A machine-learned model estimated all of the following values to approximate the stated functional; they are not calculations or measurements. Some random noise has been added.

Entry for the Cu-on-Ge substitution and Pt at a site normally held by Si on neighbouring sites in SiGe, ordered as zinc blende (the real alloy is random): ML-estimated HSE06 neutral binding energy (referenced to the two isolated neutral defects, positive if pairing is favoured) = 0.61 eV.
We consider the nearest-neighbour configuration of Sb occupying one Si site and one Ag atom in place of a host Si atom in Si (Fd-3m), for which the ML-estimated HSE06 defect-pair binding energy (all species neutral, positive for attraction) is 0.9 eV.
The ML-estimated HSE06 functional places the binding energy (energy released when two neutral defects form a neutral pair) for the first-neighbour pair formed by Re on a host lattice site and one Ru atom in an interstitial position in Si at 1.6 eV.
The value we adopt for the ML-estimated HSE06 attachment energy (one extra neutral interstitial joining a neutral cluster, positive if bound) of the H_i defect held at a monovacancy with four Ga substituted in its first shell in germanium is about 2.2 eV.
ML-estimated HSE06 neutral complex binding energy for the centre in Ge (Fd-3m) resulting from the capture of interstitial Pd by a monovacancy: 2.55 eV.
The short answer is that the ML-estimated HSE06 attachment energy (one extra neutral interstitial joining a neutral cluster, positive if bound) for the complex formed when the W_i defect joins a single Te2V defect in silicon is about 2.06 eV.
Going by ML-estimated HSE06, the defect binding energy (pair and separate parts all uncharged, positive means bound) for silicon with interstitial Ti sitting right next to a single Sc interstitial should be 0.7 eV.
Property: interstitial detachment energy (cost of moving the added interstitial far from the cluster, all species neutral); system: the H_i defect trapped by the vacancy-centred Mg2V cluster in silicon; ML-estimated HSE06 value: 2.19 eV.
The ML-estimated HSE06 value of the binding energy (energy released when two neutral defects form a neutral pair) for substitutional Ni on the Ge site and the Ru_Ge substitutional defect side by side in SiGe is -0.1 eV.
Our ML-estimated HSE06 estimate of the neutral-state binding energy for a substitutional Li atom directly beside substitutional Cr in silicon is 1.65 eV.
The attachment energy (one extra neutral interstitial joining a neutral cluster, positive if bound) obtained with ML-estimated HSE06 for a vacancy decorated with three B on adjacent substitutional sites in silicon with one Pt atom in an interstitial position attached is about 4.5 eV.
Note on Be occupying one Si site adjacent to the Cu interstitial in SiGe, ordered as zinc blende (the real alloy is random): binding energy (separated minus paired, all defects neutral) with ML-estimated HSE06 is 1.7 eV.
